Task: estimate the ML-r2SCAN+rVV10 with HSE06 band edges result for orthorhombic PbBr₂(001) contacted by cubic PtSn₂(111) (remark: this method failed a lab check).
Answer: n-SBH 1.02 eV